# Predictions of a model fitted to DFT (not calculations)

ML-r2SCAN+rVV10 gives C10H8Cl2MnN2 (space group Pban) a distance to the next valence band of its spin of 0.004 eV.